Estimates from a network trained on simulations for possibly hypothetical materials (not simulated directly):

Crystal, Space group, Functional, Remark, Highest zone-center phonon [cm-1]
mullite-type Bi2Fe4O9, -, ML-r²SCAN+U, without LO-TO splitting, 804
LiFe2F6, P42nm, ML-r²SCAN+U, without LO-TO splitting, 571
InBN2, "Cmcm, orthorhombic", ML-r²SCAN+rVV10, without LO-TO splitting, 1376
K2NaVO4, P21/m, ML-r²SCAN, without LO-TO splitting, 887
AgAlS2, "I-42d, tetragonal", ML-r²SCAN, without LO-TO splitting, 446
Ca(STiCl)2·4H2O, "P3_221, trigonal", ML-r²SCAN+rVV10, without LO-TO splitting, 3671
Cr4In2FeAg2F15, P-1, ML-r²SCAN+U, without LO-TO splitting, 504
Mn3Tl2CuS5, P-1, ML-r²SCAN, without LO-TO splitting, 340